Task: estimate the ML-r2SCAN+rVV10 result for a-Si0.71Y0.19B0.1O1.855 (remark: a learned potential made the glass).
Answer: formation energy E_f -3.08 eV/atom

Q: What does ML-r2SCAN+rVV10 give for amorphous aluminum silicon yttrium oxynitride (Si/(Al+Si+Y) = 0.26, Y/(Al+Si+Y) = 0.06, N/(N+O) = 0.1) (remark: a learned potential made the glass)?
A: The formation energy E_f is -2.97 eV/atom.

Task: estimate the ML-r2SCAN+rVV10 result for amorphous La54Bi46 oxide (remark: a learned potential made the glass).
Answer: formation energy E_f -2.58 eV/atom

Task: estimate the ML-r2SCAN+rVV10 result for a-In0.74Hf0.16Zn0.1O1.53 (remark: a learned potential made the glass).
Answer: formation energy E_f -2.12 eV/atom

Q: What does ML-r2SCAN+rVV10 give for Si0.8C0.2:H glass (50 at.% H, mass density 2.007 g cm⁻³) (remark: a learned potential made the glass)?
A: The formation energy E_f is 0.11 eV/atom.

Task: estimate the ML-r2SCAN+rVV10 result for a-W0.44C0.43O0.07H0.06 (density 2.171 g/cm³) (remark: a learned potential made the glass).
Answer: formation energy E_f 0.17 eV/atom

Q: What does ML-r2SCAN+rVV10 give for amorphous Zr61Hf27La12 oxide (remark: a learned potential made the glass)?
A: The formation energy E_f is -3.71 eV/atom.

Q: What does ML-r2SCAN give for Fe0.71Ni0.14B0.15 metallic glass (remark: a learned potential made the glass)?
A: The formation energy E_f is 0.04 eV/atom.

Q: What does ML-r2SCAN+rVV10 give for a-La0.8Si0.2O1.6 (remark: a learned potential made the glass)?
A: The formation energy E_f is -3.61 eV/atom.

Q: What does ML-r2SCAN+rVV10 give for amorphous Co73Lu27 oxynitride with 50% N (remark: a learned potential made the glass)?
A: The formation energy E_f is -1.31 eV/atom.

Q: What does ML-r2SCAN+rVV10 give for amorphous Ge41Si15Se44 (remark: a learned potential made the glass)?
A: The formation energy E_f is -0.12 eV/atom.

Q: What does ML-r2SCAN+rVV10 give for a-Zr0.49Pb0.3Ti0.21O1.7 (remark: a learned potential made the glass)?
A: The formation energy E_f is -3.05 eV/atom.